Formula  Space group  Functional  Wavelength of the dip in reflectivity [nm]
Cu2AgF  P4/mmm  ML-r2SCAN meta-GGA  483
NaEuS2  R-3m  ML-r2SCAN meta-GGA  574
TiMn5Sc2  P-4m2  ML-r2SCAN meta-GGA  447
Sr2AgBi3  Pmm2  ML-r²SCAN+rVV10  592
YAsGa  Pnma  ML-r2SCAN meta-GGA  552
Ca2Pd6MgRu  R-3m  ML-r2SCAN meta-GGA  538
Ca2Pt2InAl  Ibam  ML-r2SCAN meta-GGA  438
Cs2Sc2Sb2S  I4/mmm  ML-r²SCAN+rVV10  521